La3FeCuNi2Ir (P4/mmm) was studied in ML-DFT (r2SCAN), where its bare plasma frequency ωpl equals 2.54 eV.
Within ML-DFT (r2SCAN), YMg₃Pd₁₂ (P4/mmm) is found to have a bare plasma frequency ωpl of 4.36 eV.
Within ML-DFT (r2SCAN), Sc₂Ag₃Au (P4mm) is found to have a bare plasma frequency ωpl of 3.82 eV.
Within ML-DFT (r2SCAN), Mo₃BiN (Cmcm) is found to have a bare plasma frequency ωpl of 3.84 eV.
La₂Ag₅AlB₂ (P4/mbm) was studied in ML-DFT (r2SCAN), where its bare plasma frequency ωpl equals 3.45 eV.
LaBi3Os6Se2O24 (C2/c) was studied in ML-DFT (r2SCAN), where its bare plasma frequency ωpl equals 0.93 eV.
LaNi₂Si₂ (C2/c) was studied in ML-DFT (r2SCAN), where its bare plasma frequency ωpl equals 3.25 eV.
Ca₄W₂Al₃C₃ (Cmmm) was studied in ML-DFT (r2SCAN), where its bare plasma frequency ωpl equals 2.89 eV.